These calculated values have been blurred a little, so none is exact

According to approximate HSE06, the first-neighbour pair formed by substitutional La on the Zr site and Y occupying one Zr site in Hf0.5Zr0.5O2 in hafnia's polar orthorhombic form, with Hf and Zr in alternate (001) planes has a ε(0/-2) above the valence band maximum of 0.56 eV.